Calculated results with some random noise added

Within approximate HSE, F on O's site next to a vacancy of Hf in HfZrO4 [Pc] (an ordered alloy) (remark: the host may rearrange around F_O–v_Hf(0); F_O–v_Hf can rearrange into a lower defect) is found to have an ε(0/3-) − Ev of 1.45 eV.

La on Hf's site next to S on O's site in monoclinic HfO2 [P21/c] was studied in approximate HSE (remark: La_Hf–S_O(+5) may not be converged; the host may rearrange around La_Hf–S_O(+3); the host may rearrange around La_Hf–S_O(+5); a level of La_Hf–S_O may be missing), where its ε(5+/3+) − Ev equals 1.04 eV.

The Li-N pair (LiGa–NO) in beta-Ga₂O₃ [C2/m] was studied in approximate HSE, where its complex binding energy for (Li_Ga-N_O)³⁺ from Li_Ga⁺ + N_O²⁺ (energy cost of separating the pair) equals 4.21 eV.

N on O's site next to interstitial H in α-quartz SiO2 [P3221] was studied in approximate HSE, where its complex binding energy for (N_O-Hᵢ)⁺ from N_O⁰ + Hᵢ⁺ (energy cost of separating the pair) equals 0.87 eV.

The S-F pair (S_C–Fᵢ) in 4H-SiC [P6₃mc] was studied in approximate HSE, where its ε(0/-) − Ev equals 2.91 eV.

Within approximate HSE, the H interstitial (Hᵢ) in quartz-type GeO₂ (remark: the host may rearrange around H_i(-1)) is found to have an ε(+/-) − Ev of 4.96 eV.

Bi on Si's site next to interstitial H in diamond cubic Si [Fd-3m] was studied in approximate HSE, where its complex binding energy for Fermi level at the conduction band minimum (energy cost of separating the pair) equals 1.41 eV.

The Ga-vacancy pair (GaAl–VAl) in sapphire (Al₂O₃) was studied in approximate HSE (remark: Ga_Al–v_Al can rearrange into a lower defect; v_Al can rearrange into a lower defect), where its complex binding energy for Fermi level in the middle of the gap (energy cost of separating the pair) equals 0.43 eV.

Within approximate HSE, the Hf-F pair (Hf_Zr–Fᵢ) in monoclinic ZrO₂ [P2₁/c] (remark: Hf_Zr–F_i(+1) can rearrange into a lower defect; Hf_Zr–F_i can rearrange into a lower defect) is found to have an ε(+/0) − Ev of 0.79 eV.